Surrogate-model predictions

Crystal; Space group; Case; Functional; Complex binding energy (Fermi energy at the conduction band edge, energy cost of separating the pair) [eV]
monoclinic HfO2; P21/c; Y on Hf's site next to interstitial vanadium (V, which isn't a vacancy); ML-HSE06; -0.16